Rough figures, taken from calculations and perturbed at random

crystal, symmetry, system, method, remark, result
monoclinic HfO2, P21/c, W on Hf's site next to a vacancy of O, approximate HSE06, -, "association energy (W_Hf^× + V_O^× -> (W_Hf–V_O)^×, positive if bound) 0.71 eV"
diamond cubic silicon, -, P-C pair (P_Si–C_i), approximate HSE06, -, "association energy (P_Si^• + C_i′ -> (P_Si–C_i)^×, positive if bound) 1.44 eV"
4H-SiC, P63mc, As on Si's site next to a vacancy of Si, approximate HSE06, As_Si–v_Si(0) can rearrange into a lower defect; As_Si–v_Si can rearrange into a lower defect; v_Si can rearrange into a lower defect, "association energy (neutral pair from neutral constituents, positive if bound) 1.74 eV"
low quartz (silica), -, Ge-Mg pair (Ge_Si–Mg_Si), approximate HSE06, the host may rearrange around Ge_Si–Mg_Si(+1); the host may rearrange around Mg_Si(+1); a lower state of Mg_Si(+1) may be missing, "association energy (Ge_Si^× + Mg_Si^• -> (Ge_Si–Mg_Si)^•, positive if bound) 0.42 eV"